1. Ba4Sr7GeAu9 [Pmmm]: ML-r2SCAN C_abs/V of a small sphere in water (400–700 nm) 39.0 μm²/μm³
2. Sc6Co11MoRh2 [I4/mmm]: ML-r2SCAN lowest-energy plasmon 12.1 eV
3. CaAg4Au4 intermetallic [I4/mmm]: ML-r2SCAN C_abs/V of a small sphere in water (400–700 nm) 35.4 μm²/μm³
4. Ca2LaGd2GaO8 [Pmc2_1]: ML-HSE06 estimated minimum direct band gap 5.33 eV
5. yttrium lutetium thorium oxide Y3LuThO8 [Fd-3m]: ML-DD-r2SCANH with spin-orbit coupling DD-r2SCANH minimum direct gap minus fundamental gap 0.007 eV
6. Rb2Li2USe4 [C2/m]: ML-r2SCAN+rVV10 Debye temp. (from avg. phonon frequency) 288 K
7. yttrium mercury palladium silicide Y2Hg4PdSi3 [Cm]: ML-r2SCAN incompressibility K 82 GPa
8. Rb2ThU3Se12 [Immm]: ML-r2SCAN+rVV10 L* value 58.8